Estimates for ideal, clean interfaces

{"formula": "Fm-3m Co(111) on Pm-3m HoHg(111)", "xc": "ML-predicted r2SCAN+rVV10", "ideal work of separation (W_sep) [J m-2]": 2.9}
{"formula": "Ni3Sn4(001) on a CsO(010) substrate", "xc": "ML-predicted r2SCAN+rVV10", "remark": "this method failed a lab check: work of separation", "ideal work of separation (W_sep) [J m-2]": 0.6}